Estimates from a network trained on simulations for materials that may not exist (not first-principles results)

1. Th2AlGe2 (space group C2/c), (20-1) surface: ML-r2SCAN adsorption energy of Cl by r2SCAN -2.40 eV
2. Ag3Sn (space group Amm2), (010) surface: ML-r2SCAN adsorption energy of Cl by r2SCAN -0.87 eV
3. rhombohedral GaAsTe2 (space group R-3m), (10-14) slab: ML-r2SCAN adsorption energy of OOH by r2SCAN 3.87 eV
4. tetragonal Fe5Al2Ge (space group I4/mmm), (001) slab: ML-RPBE adsorption energy of N by RPBE -1.07 eV
5. triclinic Ba3Ca3Hf2ZnTe9 (space group P1), (100) slab: an ML model of the study of adsorption in HSE06 (starting from r2SCAN+rVV10's structures) adsorption energy of S by HSE06 -1.97 eV
6. rhombohedral Y2Fe3Si (space group R-3m), (0001) slab: an ML model of the study of adsorption in HSE06+D4 (starting from r2SCAN's structures) adsorption energy of CO by HSE06+D4 -2.92 eV
7. Sr4Si3O (space group Cmmm), (201) surface: ML-RPBE adsorption energy of C by RPBE 2.99 eV
8. Li4TeO4 (space group I4/m), (101) surface: ML-r2SCAN adsorption energy of OOH by r2SCAN 4.25 eV
9. orthorhombic Ni2HfSi (space group Pnma), (101) slab: an ML model of the study of adsorption in HSE06+D4 (starting from r2SCAN's structures) adsorption energy of HCOO by HSE06+D4 -3.53 eV
10. cubic La3Cu (space group Pm-3m), (100) slab: ML-RPBE adsorption energy of N by RPBE -2.47 eV
11. orthorhombic MgV2Bi2Pt9C (space group Imm2), (011) slab: ML-RPBE adsorption energy of Cl by RPBE -1.19 eV
12. tetragonal RbHf4O4 (space group I4/mcm), (100) slab: ML-BEEF-vdW, on RPBE's structures adsorption energy of CH3 by BEEF-vdW 0.15 eV
13. cubic Pt3Bi2S2 (space group I213), (110) slab: ML-r2SCAN adsorption energy of O by r2SCAN 0.77 eV
14. pyrite-type palladium diantimonide, (110) slab: ML-RPBE adsorption energy of N by RPBE 1.53 eV
15. ZrNi12Sn3 (space group P4/mmm), (001) surface: ML-RPBE adsorption energy of H by RPBE -0.58 eV
16. orthorhombic CsCdP (space group Cmcm), (111) slab: ML-RPBE adsorption energy of H by RPBE 0.26 eV
17. orthorhombic CoIr2 (space group Immm), (110) slab: ML-RPBE adsorption energy of H by RPBE -0.34 eV
18. orthorhombic Ga2Al7 (space group Pmma), (011) slab: ML-RPBE adsorption energy of HCOO by RPBE -1.63 eV
19. monoclinic Zr6CP2 (space group C2/m), (010) slab: ML-RPBE adsorption energy of H by RPBE -1.05 eV
20. tetragonal In2SbO (space group P4/mmm), (110) slab: ML-RPBE adsorption energy of OH by RPBE 0.21 eV
21. AcRhSi (space group P63/mmc), (11-20) surface: ML-RPBE adsorption energy of H by RPBE -0.50 eV
22. tetragonal LaIr2B2N (space group I4/mmm), (116) slab: ML-RPBE adsorption energy of CH3 by RPBE 0.32 eV
23. cubic Ba4Cu4Sn19 (space group I-43m), (310) slab: ML-BEEF-vdW, on RPBE's structures adsorption energy of C by BEEF-vdW 3.77 eV
24. tetragonal Zn8Ag (space group I4/mmm), (001) slab: ML-RPBE adsorption energy of CO by RPBE 0.01 eV